These calculated values have been blurred a little, so none is exact

ferroelectric orthorhombic HfO2, Sc_Hf-Sr_Hf pair / approximate HSE06 / binding energy of the -1 complex 0.93 eV
rutile SnO2 (P42/mnm), Al_Sn substitution / approximate HSE06 / location of ε(0/-1) above the valence band edge 0.24 eV